Machine-learning estimates, not calculations

## Mo<sub>3</sub>Si(110) [Pm-3n] on top of YSe(100) [Fm-3m]
surrogate r2SCAN+rVV10 results
ideal work of separation: 2.6 J/m²

## Li<sub>3</sub>Sb(100) [Fm-3m] on top of SnS<sub>2</sub>(0001) [P-3m1]
surrogate r2SCAN+rVV10 results
ideal work of separation: 0.9 J/m²

## Ta<sub>2</sub>Ni(110) [I4/mcm] on top of YCu<sub>5</sub>(0001) [P6/mmm]
surrogate r2SCAN+rVV10 results
ideal work of separation: 4.5 J/m²

## BaTiO<sub>3</sub>(110) [P4mm] on top of GdScO<sub>3</sub>(001) [Pnma]
surrogate r2SCAN+rVV10 results
ideal work of separation: 2.8 J/m²

## NbO(100) [Pm-3m] on top of NiO(100) [Fm-3m]
surrogate r2SCAN+rVV10 results
remark: this method failed a lab check: work of separation
ideal work of separation: 2.8 J/m²

## ZrC(110) (rock salt structure)/V(110) interface
surrogate r2SCAN+rVV10 results
remark: this method has passed no lab check, and failed one on pairs that react
ideal work of separation: 5 J/m²

## W(110) on CdF2(111) (fluorite structure)
surrogate r2SCAN+rVV10 results
remark: this method failed a lab check: a work of adhesion's change between two substrates
ideal work of separation: 1.4 J/m²

## YPt<sub>3</sub>(111) [Pm-3m] on top of Mg(0001) [P6<sub>3</sub>/mmc]
surrogate r2SCAN+rVV10 results
ideal work of separation: 2.6 J/m²

## MgPd(100) [Pm-3m] on top of Li<sub>3</sub>As(0001) [P6<sub>3</sub>/mmc]
surrogate r2SCAN+rVV10 results
remark: this method failed a lab check: work of separation
ideal work of separation: 1.6 J/m²

## MoO<sub>2</sub>(101) [P4<sub>2</sub>/mnm] on top of Mo<sub>2</sub>B(101) [I4/mcm]
surrogate r2SCAN+rVV10 results
ideal work of separation: 3.5 J/m²

## Fd-3m Bi2Ru2O7(111) on Fm-3m SrF2(111)
surrogate r2SCAN+rVV10 results
remark: this method failed a lab check: work of separation
ideal work of separation: 0.6 J/m²

## Mg<sub>2</sub>Ge(110) [Fm-3m] on top of Cu<sub>2</sub>CdSnTe<sub>4</sub>(001) [I-42m]
surrogate r2SCAN+rVV10 results
ideal work of separation: 0.8 J/m²

## Ir<sub>2</sub>Si(010) [Pnma] on top of YSi<sub>2</sub>(10-10) [P6/mmm]
surrogate r2SCAN+rVV10 results
ideal work of separation: 4.3 J/m²

## Al<sub>2</sub>O<sub>3</sub>(100) [C2/m] on top of BaO<sub>2</sub>(110) [I4/mmm]
surrogate r2SCAN+rVV10 results
ideal work of separation: 0.8 J/m²

## Ni<sub>3</sub>Sn<sub>4</sub>(001) [C2/m] on top of BaPdS<sub>2</sub>(110) [Cmcm]
surrogate r2SCAN+rVV10 results
remark: this method failed a lab check: work of separation
ideal work of separation: 0.9 J/m²

## P63/mmc Be(0001) on R-3c AlF3(0001)
surrogate r2SCAN+rVV10 results
remark: this method failed a lab check: work of separation
ideal work of separation: 0.5 J/m²